Output of a DFT surrogate for real and hypothetical materials.

Calculations on a Si-on-Mg antisite defect (Si_Mg) in ordered Mg₀.₅Hg₀.₅SiGa₂ (I-4, No. 82) with ML-r2SCAN with HSE06 band edges (remark: further charges may be stable) yield a (+/0) defect level above the top of the valence band of 0.64 eV.

With ML-DD-RSH-CAM, we obtain for a Ta dopant on a Hf site (Ta_Hf) in Hf₃Lu₄O₁₂ (P-1, No. 2) (remark: further charges may be stable) a (+/0) defect level above the top of the valence band of 5.64 eV.

With ML-r2SCAN+rVV10 with HSE06 band edges, we obtain for a missing S atom (V_S) in ordered CaSe₀.₂₅S₀.₇₅ (Pm-3m, No. 221) (remark: further charges may be stable) a (+/0) defect level above the top of the valence band of 2.62 eV.

With ML-HSE06, we obtain for an Au dopant on an O site (Au_O) in CuO₃V (R-3, No. 148) (remark: further charges may be stable) a (+/0) defect level above the top of the valence band of 0.62 eV.

With ML-DD-RSH-CAM, we obtain for F on O's site in Ba4Nb2TeO12 (R3m) (remark: further charges may be stable) a (+/0) defect level above the top of the valence band of 4.43 eV.

Calculations on a missing N atom (V_N) in Al₂GeN₄Zn (I-42m, No. 121) with ML-r2SCAN with HSE06 band edges (remark: further charges may be stable) yield a (+/0) defect level above the top of the valence band of 3.49 eV.

With ML-r2SCAN with HSE06 band edges, we obtain for Mg on Ga's site in AgGaS2 (Pna21) (remark: further charges may be stable) a (+/0) defect level above the top of the valence band of 0.05 eV.

Calculations on a Sn-on-P antisite defect (Sn_P) in CdP₂Sn (P2₁, No. 4) with ML-r2SCAN with HSE06 band edges (remark: further charges may be stable) yield a (+/0) defect level above the top of the valence band of 0.27 eV.

With ML-HSE06, we obtain for Cl on S's site in LiVS2 (P63/mmc) (remark: further charges may be stable) a (+/0) defect level above the top of the valence band of 0.82 eV.

With ML-HSE06, we obtain for a Sb-on-Be antisite defect (Sb_Be) in BeSb₂Sn (P-1, No. 2) (remark: further charges may be stable) a (+/0) defect level above the top of the valence band of 0.48 eV.

Calculations on a Cl dopant on a S site (Cl_S) in BiLaS₅Sn (Pbam, No. 55) with ML-HSE06 (remark: further charges may be stable) yield a (+/0) defect level above the top of the valence band of 0.99 eV.

With ML-DD-RSH-CAM, we obtain for As on In's site in InAl4As5 (P21) (remark: further charges may be stable) a (+/0) defect level above the top of the valence band of 1.07 eV.